Crystal  Theory  Barrier height for holes going from the film to the substrate [eV]
Fm-3m LiF(100) on C2/m MgV2O6(10-1)  ML-r2SCAN+rVV10 with HSE06 band edges  -1.79
GeO2(10-10) [P3_121]/ZrO2(111) [Fm-3m] heterojunction, coincidence cell 2  ML-r2SCAN+rVV10 with HSE06 band edges  -0.97
R-3m CdCl2(0001) on C2/c BiVO4(11-1)  ML-r2SCAN+rVV10 with HSE06 band edges  -2.41
P21/m V2O5(001) on F-43m AlSb(111)A, fit 3  ML-r2SCAN+rVV10 with HSE06 band edges  -2.18